Machine-learning estimates, not calculations

Formula, Functional, Remark, Result
P21/m ZrTe3(001) on Pnma NiGe(101), surrogate r2SCAN+rVV10, -, work of separation per unit area 1.24 J m-2
HoTl(100) with a Ti8C5(01-12) overlayer, surrogate r2SCAN+rVV10, -, work of separation per unit area 2.6 J m-2
Ir(111)/MgF2(101) (rutile structure) stack, surrogate r2SCAN+rVV10, this method failed a lab check: a work of adhesion's change between two substrates, interface separation energy 0.6 J m-2
Pnma Ni3B(001) on Ibam Ba2ZnAs2(110), surrogate r2SCAN+rVV10, this method failed a lab check: work of separation, work of separation per unit area 1.57 J m-2
Lu(0001) with a LaPb3(100) overlayer, surrogate r2SCAN+rVV10, -, work of separation per unit area 2.26 J m-2
CoSn(20-21) with a TaIr3(111) overlayer, surrogate r2SCAN+rVV10, -, work of separation per unit area 3.83 J m-2
Ge(110) with a Hf3AlN(010) overlayer, surrogate r2SCAN+rVV10, this method failed a lab check: work of separation, work of separation per unit area 3.65 J m-2
Ti(10-10) with an Au(111) overlayer, surrogate r2SCAN+rVV10, -, work of separation per unit area 4.05 J m-2
hexagonal GaN(11-20) with an Ir3Si4(100) overlayer, surrogate r2SCAN+rVV10, this method failed a lab check: work of separation, work of separation per unit area 2.76 J m-2
HfPdSn(100) with a Cs2HgO2(001) overlayer, surrogate r2SCAN+rVV10, -, work of separation per unit area 0.76 J m-2
AgScSe2(10-12) with a ScGe2(010) overlayer, surrogate r2SCAN+rVV10, this method failed a lab check: work of separation, work of separation per unit area 1.47 J m-2
BiOCl(001) with an InSbS3(001) overlayer, surrogate r2SCAN+rVV10, -, work of separation per unit area 0.18 J m-2
ZrTe(10-11) with a Zr(10-10) overlayer, surrogate r2SCAN+rVV10, -, work of separation per unit area 3.02 J m-2
CdBr2(0001) [4H polytype] with a PdCoO2(0001) overlayer, surrogate r2SCAN+rVV10, this method failed a lab check: work of separation, work of separation per unit area 1.17 J m-2
I-42d AgAlTe2(101) on F-43m CdTe(110), surrogate r2SCAN+rVV10, -, work of separation per unit area 0.3 J m-2
RbTmS2(10-11) with a NbC(100) overlayer, surrogate r2SCAN+rVV10, this method failed a lab check: work of separation, work of separation per unit area 0.5 J m-2
SrCaSn(001) with a Ca3VN3(001) overlayer, surrogate r2SCAN+rVV10, -, work of separation per unit area 1.13 J m-2
Mg(0001)/Ga2O3(100) (β-gallia structure) stack, surrogate r2SCAN+rVV10, this method failed a lab check: a work of adhesion's change between two substrates, interface separation energy 0.72 J m-2
Sr2GeSe4(010) with a KI(100) overlayer, surrogate r2SCAN+rVV10, -, work of separation per unit area 0.3 J m-2
RuAl(100) with a Hf2Ge(101) overlayer, surrogate r2SCAN+rVV10, -, work of separation per unit area 5.24 J m-2
Fm-3m Cs2SnCl6(100) on I4/mmm Ca4As2O(001), surrogate r2SCAN+rVV10, -, work of separation per unit area 0.21 J m-2
bcc W(100) with a NdTe(100) overlayer, surrogate r2SCAN+rVV10, -, work of separation per unit area 2.68 J m-2
Ba3P4(010) with a RbAlF4(100) overlayer, surrogate r2SCAN+rVV10, -, work of separation per unit area 0.46 J m-2
Ta3Al2C(100) with a LiPd(0001) overlayer, surrogate r2SCAN+rVV10, -, work of separation per unit area 3.57 J m-2
V8N(100) with an YGe3(001) overlayer, surrogate r2SCAN+rVV10, -, work of separation per unit area 3.54 J m-2
Fm-3m LaBi(100) on Pm-3m ZrRu(100), surrogate r2SCAN+rVV10, -, work of separation per unit area 3.14 J m-2
Cr2AlC(10-10) with a Ta(110) overlayer, surrogate r2SCAN+rVV10, -, work of separation per unit area 3.53 J m-2
ZrTe(10-11) with a Zr(10-11) overlayer, surrogate r2SCAN+rVV10, -, work of separation per unit area 2.67 J m-2
ZnSnAs2(100) with a ScB12(100) overlayer, surrogate r2SCAN+rVV10, this method failed a lab check: work of separation, work of separation per unit area 1.29 J m-2
Im-3m Cs(110) on Pm-3m ZrRu(110), surrogate r2SCAN+rVV10, -, work of separation per unit area 0.85 J m-2
LaN(100) with a NiSi3P4(100) overlayer, surrogate r2SCAN+rVV10, -, work of separation per unit area 1.6 J m-2
Pnma Pd3B(001) on Pm-3m YMg(100), surrogate r2SCAN+rVV10, -, work of separation per unit area 3.53 J m-2